Provenance: each value below was estimated by a machine-learned model emulating the named method, and none was calculated or measured. Some random noise has been added.

ML-predicted HSE06 | the Ru_i–Ti_i pair in germanium | binding energy (positive if they attract) (between neutral defects) | about 1.5 eV
Q: What is the ML-predicted HSE06 binding energy (positive if they attract) (between neutral defects) for a pair made of a Fe interstitial defect and a Mn interstitial defect in zinc-blende SiGe (long-range-ordered alloy)? A: 1.1 eV.
What does ML-predicted HSE06 give for the pair binding energy (> 0 is attractive) for neutral defects of a defect pair of the Si vacancy and an Y dopant on a Si site in zincblende SiGe (an ordered alloy)? about 3.06 eV.
Within ML-predicted HSE06, the pair binding energy (neutral defects, energy cost of separating the pair) for the Ca–Na complex (Ca_Ge–Na_Ge) in zinc-blende SiGe (F-43m, ordered alloy structure) comes to 2.5 eV.
Our ML-predicted HSE06 estimate of the binding energy (positive if they attract) (between neutral defects) for a N_Si-As_Ge pair in zinc-blende Si0.5Ge0.5 (atomically ordered alloy) is 1.24 eV.
The binding energy for neutral defects (> 0 is attractive) obtained with ML-predicted HSE06 for Fe on Ge's site next to interstitial Hf in diamond-cubic Ge (Fd-3m) is about 3.1 eV.
For a complex of chromium on a lattice site and a ruthenium interstitial (Cr_Ge–Ru_i) in germanium (Ge), the complex binding energy for neutral pair from neutral constituents (positive if bound) expected from ML-predicted HSE06 is 1.8 eV.
The ML-predicted HSE06 prediction for the total complex binding energy (summed formation energies of the neutral constituents minus that of the neutral cluster) of the dopant-decorated vacancy Bi3ZnV in diamond-cubic Ge (Fd-3m) is 6.0 eV.
Property: binding energy of the added interstitial; system: one Cl atom in an interstitial position trapped by the S2V complex in diamond cubic Si (Fd-3m) (remark: all defects neutral); ML-predicted HSE06 value: 4.1 eV.
ML-predicted HSE06 puts the binding energy (positive means attraction) for neutral pair from neutral constituents for the As_Ge-O_Ge associate in zinc-blende GeSi (F4̄3m, alloy with ordered site occupancy) at about 0.44 eV.
Here the Eb (energy cost of separating the pair) for neutral pair from neutral constituents for N on Si's site next to interstitial Cr in zinc-blende SiGe (F-43m, an ordered alloy) is given by ML-predicted HSE06 as 2.5 eV.
